Estimated by a model fitted to DFT

Formula  Symmetry  Case  Method  Remark  Result
4H-SiC  P6$_{3}$mc  diffusion of C-site Mn via C vacancies, q=-2  ML-predicted r2SCAN  -  migration barrier 4.14 eV
monoclinic HfO$_{2}$  -  Na$_\text{Hf}$-Ni$_\text{i}$ pair  estimated HSE06  shallow levels aren't counted  (−/0) charge transition level below the CBM 3.82 eV
ordered Hf$_{0.5}$Zr$_{0.5}$O$_{2}$  Pc  Ag$_\text{Hf}$-V$_\text{Zr}$ pair, ordered arrangement of the alloy atoms  ML-estimated HSE06  shallow levels aren't counted  (3−/2−) charge transition level above the VBM 1.78 eV
diamond cubic Si  Fd-3m  N on Si's site next to interstitial Fe  estimated HSE06  -  association energy for p-type limit, E$_{F}$ = E$_{v}$ (positive = bound) 0.55 eV
w-AlN  -  B$_\text{Al}$-Mn$_\text{Al}$ pair  ML-estimated HSE06  -  association energy for (B$_\text{Al}$–Mn$_\text{Al}$)$^{+}$ from B$_\text{Al}^{0}$ + Mn$_\text{Al}^{+}$ (positive = bound) 0.33 eV